Estimates from a network trained on simulations for known or invented materials (not simulated directly).

Q: What does ML-r²SCAN give for the (101̄0) Al₃IrMn₅ surface (space group P6₃/mcm)?
A: The S adsorption energy (r2SCAN) is -2.4 eV.

Q: What does ML-r²SCAN give for the (012) B₂HfNi₅ surface (space group Immm)?
A: The H adsorption energy (r2SCAN) is -0.8 eV.